## Li2Rh3Ge (P-3m1), (11-20) surface
ML-RPBE results
DFT-RPBE OH adsorption energy: -0.67 eV

## rhombohedral BaCu₄P₁₀ (R3m), (101̄4) facet
an ML model of the study of adsorption in HSE06 (starting from r²SCAN+rVV10's structures) results
HSE06 adsorption energy of CO: -0.63 eV

## tetragonal DyAgIn₂ (I4/mmm), (101) facet
ML-RPBE results
DFT-RPBE adsorption energy E_ads of H: -0.11 eV

## orthorhombic HfSi₂ (hafnium disilicide) (Cmcm), (041) facet
an ML model of the study of adsorption in HSE06 (starting from r²SCAN's structures) results
ΔE_N* (HSE06): -1.19 eV

## orthorhombic SrCaGaSn (Amm2), (211) facet
ML-RPBE results
DFT-RPBE adsorption energy E_ads of S: -2.16 eV

## triclinic Ac₃PaO₇ (P1), (001) facet
ML-DFT-r2SCAN results
O adsorption energy (r2SCAN): 1.85 eV

## As4CuB3 (Pmmm), (001) surface
ML-RPBE results
DFT-RPBE adsorption energy E_ads of Cl: -0.36 eV

## orthorhombic Lu₃Be₂Si₃ (Cmcm), (110) facet
ML-DFT-r2SCAN results
*CH₃ adsorption energy ΔE from r2SCAN: -0.33 eV

## B3CaMn2O8 (P4mm), (001) surface
ML-DFT-r2SCAN results
Cl adsorption energy (r2SCAN): -0.81 eV

## tetragonal Fe₆CoGe (P4/mmm), (001) facet
ML-RPBE results
DFT-RPBE adsorption energy E_ads of H: -0.37 eV

## orthorhombic LaRh₂Ru (Cmcm), (100) facet
ML-RPBE results
DFT-RPBE COOH adsorption energy: -1.57 eV

## orthorhombic Y₂Ni₂Hg (Cmmm), (010) facet
an ML model of the study of adsorption in HSE06 (starting from r²SCAN's structures) results
ΔE_O* (HSE06): -1.92 eV

## orthorhombic Sc₂CuZn₃ (Pmm2), (101) facet
ML-RPBE results
DFT-RPBE adsorption energy E_ads of N: -1.52 eV

## CoIrSe6 (P4/mbm), (201) surface
ML-DFT-r2SCAN results
*H₂O adsorption energy ΔE from r2SCAN: -0.59 eV

## cubic YIrSe (P2₁3), (100) facet
ML-RPBE results
DFT-RPBE adsorption energy E_ads of H: -0.48 eV

## Hf2Pd9Te (P4/mmm), (110) surface
ML-RPBE results
DFT-RPBE adsorption energy E_ads of C: 2.57 eV

## rhombohedral BaRhIr₂Ga₄ (R3̄m), (0001) facet
ML-RPBE results
DFT-RPBE adsorption energy E_ads of N: 0.61 eV

## trigonal Ni₂Pt₈Cu (P3̄1m), (0001) facet
an ML model of the study of adsorption in HSE06 (starting from r²SCAN+rVV10's structures) results
ΔE_O* (HSE06): 2.11 eV

## monoclinic BMoO₄ (C2/c), (110) facet
an ML model of the study of adsorption in HSE06 (starting from r²SCAN's structures) results
HSE06 adsorption energy of CO: -0.36 eV

## orthorhombic Cr₃CN₂ (Immm), (010) facet
ML-RPBE results
DFT-RPBE CO adsorption energy: -0.71 eV

## hexagonal Zr₃Nb₂Ge₃ (P6₃/mcm), (112̄2) facet
an ML model of the study of adsorption in HSE06+D4 (starting from r²SCAN+rVV10's structures) results
ΔE_S* (HSE06+D4): -3.62 eV

## ZnBaS4 (P21/c), (010) surface
ML-DFT-r2SCAN results
S adsorption energy (r2SCAN): 0.23 eV

## monoclinic CaBiMnO₅ (P2₁/c), (100) facet
ML-RPBE results
DFT-RPBE COOH adsorption energy: 0.02 eV

## rhombohedral LaNb₂₁Ni₁₄Ge₃Pt₂₃ (R3m), (0001) facet
ML-RPBE results
DFT-RPBE CO adsorption energy: -0.97 eV

## orthorhombic BaFeN₂ (Cmce), (010) facet
ML-DFT-r2SCAN results
H adsorption energy (r2SCAN): -0.51 eV

## orthorhombic Sr₄Cu₃Ag (Pmm2), (010) facet
ML-RPBE results
DFT-RPBE adsorption energy E_ads of H: -0.40 eV

## hexagonal Ta₂MoC₃ (P6₃/mmc), (0001) facet
ML-RPBE results
DFT-RPBE adsorption energy E_ads of H: -0.60 eV

## orthorhombic Sr₂NiAgSn₄ (Amm2), (001) facet
ML-RPBE results
DFT-RPBE adsorption energy E_ads of C: 3.77 eV

## orthorhombic TlCuHfSe₃ (Cmcm), (150) facet
an ML model of the study of adsorption in HSE06 (starting from r²SCAN's structures) results
HSE06 adsorption energy of CO: -0.53 eV

## tetragonal Ti₂NiGa₅ (P4/mmm), (105) facet
ML-RPBE results
DFT-RPBE adsorption energy E_ads of S: -1.77 eV

## Y2GaW (I4/mmm), (112) surface
ML-RPBE results
DFT-RPBE adsorption energy E_ads of H: -0.94 eV

## monoclinic K₂Y₄Cu₄Se₉ (C2/m), (311̄) facet
an ML model of the study of adsorption in HSE06 (starting from r²SCAN's structures) results
HSE06 adsorption energy of CO: -0.55 eV